Rough figures, taken from calculations and perturbed at random.

The approximate HSE06 result for the E_bind (energy released on pairing) for neutral defects of Sr on Hf's site next to Y on Hf's site in monoclinic HfO2 (P21/c) (remark: the host may rearrange around Sr_Hf–Y_Hf(0); the host may rearrange around Sr_Hf(0)) is 0.4 eV.
The short answer is that the approximate HSE06 E_bind (energy released on pairing) for neutral defects for a S–Ni defect pair (S_Si–Ni_i) in Si is 1.40 eV.
Density functional theory with approximate HSE06 puts the E_bind (energy released on pairing) for neutral defects for a C–H defect pair (C_O–H_i) in monoclinic ZrO2 (No. 14) at about 3.2 eV.
Applied to an Y–Y defect pair (YTi–YTi) in anatase (TiO2), approximate HSE06 gives the E_bind (energy released on pairing) for neutral defects as 0.6 eV.
Question: For a S–vacancy defect pair (SP–VP) in InP (remark: the host may rearrange around S_P–v_P(0)), what is the E_bind (energy released on pairing) for neutral defects in approximate HSE06? Answer: 0.3 eV.
With approximate HSE06, the E_bind (energy released on pairing) for neutral defects for Li on Al's site next to Si on Al's site in wurtzite AlN (P63mc) is about 5.54 eV.
Density functional theory with approximate HSE06 puts the E_bind (energy released on pairing) for neutral defects for a Ge–Mg defect pair (GeSi–MgSi) in α-quartz SiO2 (remark: the host may rearrange around Mg_Si(0)) at about -0.2 eV.
With approximate HSE06, the E_bind (energy released on pairing) for neutral defects for a S–Zr defect pair (SO–ZrGa) in monoclinic Ga2O3 is about -0.48 eV.
[approximate HSE06] The E_bind (energy released on pairing) for neutral defects for a Sn–H defect pair (Sn_Si–H_i) in Si is 0.35 eV.
